Estimates for ideal, clean interfaces

| crystal | functional | remark | result |
|---|---|---|---|
| YBO$_{3}$(100) (Cmcm)/LuNiSb(110) (F-43m) | ML-estimated r2SCAN+rVV10 | - | separation work 2 J m⁻² |
| VB$_{2}$(10-12) (P6/mmm)/NdSe(100) (Fm-3m) | ML-estimated r2SCAN+rVV10 | - | separation work 2.4 J m⁻² |
| Cmce Ga(111) on P42/mnm IrO2(110) | ML-estimated r2SCAN+rVV10 | - | separation work 2.7 J m⁻² |
| SrO(100) (Fm-3m)/TlAlF$_{4}$(001) (P4/mmm) | ML-estimated r2SCAN+rVV10 | - | separation work 0.4 J m⁻² |
| Im-3m Fe(110) on Pm-3m YPd3(111) | ML-estimated r2SCAN+rVV10 | - | separation work 3.4 J m⁻² |
| Ir(111) bonded to W-terminated tungsten carbide-structured WC(0001) | ML-estimated r2SCAN+rVV10 | this method has passed no lab check, and failed one on pairs that react | ideal work of separation (W$_{sep}$) 6.1 J m⁻² |
| AlB$_{2}$(0001) (P6/mmm)/Na$_{2}$PtO$_{2}$(011) (Immm) | ML-estimated r2SCAN+rVV10 | this method failed a lab check: work of separation | separation work 0.9 J m⁻² |
| NbTe$_{4}$(100) (P4/mcc)/Rb$_{2}$O(110) (Fm-3m) | ML-estimated r2SCAN+rVV10 | this method failed a lab check: work of separation | separation work 0.7 J m⁻² |
| Ni$_{2}$B(211) (I4/mcm)/Sn$_{2}$S$_{3}$(001) (Pnma) | ML-estimated r2SCAN+rVV10 | this method failed a lab check: work of separation | separation work 1.3 J m⁻² |
| TmMg(110) (Pm-3m)/NbAs(103) (I4$_{1}$md) | ML-estimated r2SCAN+rVV10 | - | separation work 2.7 J m⁻² |
| Pb(001) bonded to Ti-terminated 211 MAX-structured Ti$_{2}$SnC(0001) | ML-estimated r2SCAN+rVV10 | this method has passed no lab check, and failed one on pairs that react | ideal work of separation (W$_{sep}$) 2.5 J m⁻² |
| ZnAl$_{2}$Se$_{4}$(001) (I-4)/Ca$_{3}$WO$_{6}$(001) (P2$_{1}$/c) | ML-estimated r2SCAN+rVV10 | - | separation work 1.6 J m⁻² |
| WB(001) (I4$_{1}$/amd)/BiFeO$_{3}$(11-20) (R3c) | ML-estimated r2SCAN+rVV10 | this method failed a lab check: work of separation | separation work 2 J m⁻² |
| BeSe(111)A (F-43m)/Sb$_{2}$Te$_{3}$(0001) (R-3m) | ML-estimated r2SCAN+rVV10 | - | separation work 0.3 J m⁻² |
| Co$_{2}$B(101) (I4/mcm)/AgAuF$_{4}$(110) (I4/mcm) | ML-estimated r2SCAN+rVV10 | this method failed a lab check: work of separation | separation work 1.8 J m⁻² |
| I4/m Ba2CaWO6(110) on I-42d CdGeAs2(100) | ML-estimated r2SCAN+rVV10 | - | separation work 1.3 J m⁻² |
| Co$_{2}$FeAl(111) (Fm-3m)/Zr$_{5}$Si$_{3}$(0001) (P6$_{3}$/mcm) | ML-estimated r2SCAN+rVV10 | - | separation work 4.2 J m⁻² |
| P4132 Mo3Al2C(110) on I4/mmm TiAl3(001) | ML-estimated r2SCAN+rVV10 | - | separation work 3.7 J m⁻² |
| PtSe$_{2}$(0001) (P-3m1)/CaCN$_{2}$(01-12) (R-3m) | ML-estimated r2SCAN+rVV10 | this method failed a lab check: work of separation | separation work 0.3 J m⁻² |
| ZrSiS(001) (P4/nmm)/CsCuO(110) (Cmcm) | ML-estimated r2SCAN+rVV10 | this method failed a lab check: work of separation | separation work 0.3 J m⁻² |
| Ir(111) bonded to Si-terminated W5Si3-structured Mo$_{5}$Si$_{3}$(110) | ML-estimated r2SCAN+rVV10 | this method has passed no lab check, and failed one on pairs that react | ideal work of separation (W$_{sep}$) 4.3 J m⁻² |
| LaB$_{6}$(111) (Pm-3m)/CaSnF$_{6}$(11-20) (R-3) | ML-estimated r2SCAN+rVV10 | this method failed a lab check: work of separation | separation work 0.7 J m⁻² |
| Ti$_{3}$Al(0001) (P6$_{3}$/mmc)/Ni$_{3}$Se$_{2}$(10-11) (R32) | ML-estimated r2SCAN+rVV10 | - | separation work 3 J m⁻² |
| MnPd(001) (P4/mmm)/Ti(10-10) (P6$_{3}$/mmc) | ML-estimated r2SCAN+rVV10 | - | separation work 4.4 J m⁻² |
| Ce(111) bonded to C49-structured HfSi$_{2}$(111) | ML-estimated r2SCAN+rVV10 | this method has passed no lab check, and failed one on pairs that react | ideal work of separation (W$_{sep}$) 3.1 J m⁻² |
| SrNbO$_{3}$(010) (Pnma)/Cu$_{3}$TaTe$_{4}$(100) (P-43m) | ML-estimated r2SCAN+rVV10 | this method failed a lab check: work of separation | separation work 1.3 J m⁻² |
| Hf(0001) on ZrO2-ended BaZrO3(001) (cubic perovskite structure) | ML-estimated r2SCAN+rVV10 | this method failed a lab check: a work of adhesion's change between two substrates | ideal work of separation (W$_{sep}$) 1.8 J m⁻² |
| TlI(010) (Cmcm)/SrSb$_{2}$O$_{6}$(11-20) (P-31m) | ML-estimated r2SCAN+rVV10 | - | separation work 0.5 J m⁻² |
| P4/mbm Nb3Si2(110) on Fm-3m Pd(111) | ML-estimated r2SCAN+rVV10 | - | separation work 5 J m⁻² |
| TaSb$_{2}$(20-1) (C2/m)/MoO$_{2}$(101) (P4$_{2}$/mnm) | ML-estimated r2SCAN+rVV10 | - | separation work 1.2 J m⁻² |
| ScGe(111) (Cmcm)/CuAl(11-2) (C2/m) | ML-estimated r2SCAN+rVV10 | - | separation work 2.2 J m⁻² |
| P-3m1 Tm2O2S(01-11) on Immm K2PtS2(001) | ML-estimated r2SCAN+rVV10 | - | separation work 0.4 J m⁻² |